Surrogate-model predictions

estimated r2SCAN+rVV10 run on hexagonal ZnO(101̄0) covered by hexagonal TaB₂(0001) (remark: this method failed a lab check: work of separation) finished: interfacial work of separation = 3.29 J m-2
estimated r2SCAN+rVV10 run on Pm-3m PrHg(111) on Fm-3m Co2MnSi(111) finished: interfacial work of separation = 3.24 J m-2
estimated r2SCAN+rVV10 run on cubic Li₂Te(111) covered by rhombohedral MoB₂(101̄4) (remark: this method failed a lab check: work of separation) finished: interfacial work of separation = 0.91 J m-2
estimated r2SCAN+rVV10 run on monoclinic In₆S₇(001) covered by hexagonal NbN(101̄1) (remark: this method failed a lab check: work of separation) finished: interfacial work of separation = 2.66 J m-2
estimated r2SCAN+rVV10 run on tetragonal AlInP₂(112) [zincblende (110)] covered by cubic PtIn₂(110) (remark: this method failed a lab check: work of separation) finished: interfacial work of separation = 1.2 J m-2
estimated r2SCAN+rVV10 run on I4/mcm W2B(101) on Fm-3m Pt(111) finished: interfacial work of separation = 5.33 J m-2
estimated r2SCAN+rVV10 run on cubic SiGe(110) covered by cubic RbCaF₃(110) finished: interfacial work of separation = 0.96 J m-2
estimated r2SCAN+rVV10 run on orthorhombic Ta₃N₅(110) covered by monoclinic LaNbO₄(010) finished: interfacial work of separation = 1.43 J m-2
estimated r2SCAN+rVV10 run on Fd-3m LaRu2(100) on P63/mmc Cd(0001) finished: interfacial work of separation = 2.12 J m-2
estimated r2SCAN+rVV10 run on tetragonal Ga₂AsP(100) [zincblende (110)] covered by orthorhombic LaAsTe(001) finished: interfacial work of separation = 0.64 J m-2
estimated r2SCAN+rVV10 run on rhombohedral CaGa₂As₂(101̄4) covered by hexagonal Be(0001) (remark: this method failed a lab check: work of separation) finished: interfacial work of separation = 1.13 J m-2
estimated r2SCAN+rVV10 run on SiO₂(001) (I4̄2d) covered by tetragonal Zr₂Si(001) (remark: this method failed a lab check: work of separation) finished: interfacial work of separation = 3.02 J m-2
estimated r2SCAN+rVV10 run on I4/m Nb5Te4(110) on P-3m1 MgI2(0001) (remark: this method failed a lab check: work of separation) finished: interfacial work of separation = 0.2 J m-2
estimated r2SCAN+rVV10 run on rhombohedral RbSmSe₂(0001) covered by rhombohedral PtCoO₂(0001) (remark: this method failed a lab check: work of separation) finished: interfacial work of separation = 1.13 J m-2
estimated r2SCAN+rVV10 run on tetragonal Hf₃Ge₂(110) covered by cubic Cu(100) finished: interfacial work of separation = 3.59 J m-2
estimated r2SCAN+rVV10 run on monoclinic Ga₂O₃(100) covered by monoclinic Ni₃Sn₄(001) (remark: this method failed a lab check: work of separation) finished: interfacial work of separation = 0.59 J m-2